amorphous SiO2/HfO2 with an oxide layer of 50% Ta and 50% In by ML-DFT (r2SCAN) (remark: a learned potential made the glass; this method failed a lab check; the HfO2 is largely crystalline) => V_th shift -0.124 V
amorphous SiO2/HfO2 stack with an oxide layer whose cations are 50% magnesium and 50% rubidium by ML-DFT (r2SCAN) (remark: a learned potential made the glass; this method failed a lab check; the HfO2 is largely crystalline) => V_th shift -1.282 V
amorphous SiO2/HfO2 stack with an oxide layer whose cations are 75% ytterbium and 25% zirconium by ML-DFT (r2SCAN) (remark: a learned potential made the glass; this method failed a lab check; the HfO2 is largely crystalline) => V_th shift -0.199 V
amorphous SiO2/HfO2 stack with an oxide layer whose cations are 75% lutetium and 25% gallium by ML-DFT (r2SCAN) (remark: a learned potential made the glass; this method failed a lab check; the HfO2 is largely crystalline) => V_th shift -0.171 V
amorphous SiO2/HfO2 stack with an oxide layer whose cations are 75% phosphorus and 25% scandium by ML-DFT (r2SCAN) (remark: a learned potential made the glass; this method failed a lab check; the HfO2 is largely crystalline) => V_th shift -0.395 V
amorphous SiO2/HfO2 stack with an oxide layer whose cations are 50% gadolinium and 50% thulium by ML-DFT (r2SCAN) (remark: a learned potential made the glass; this method failed a lab check; the HfO2 is largely crystalline) => V_th shift -0.345 V
amorphous SiO2/HfO2 with an oxide layer of 50% Mg and 50% Sn by ML-DFT (r2SCAN) (remark: a learned potential made the glass; this method failed a lab check; the HfO2 is largely crystalline) => V_th shift -0.164 V
amorphous SiO2/HfO2 stack with an oxide layer whose cations are 75% lithium and 25% rubidium by ML-DFT (r2SCAN) (remark: a learned potential made the glass; this method failed a lab check; the HfO2 is largely crystalline) => V_th shift -1.323 V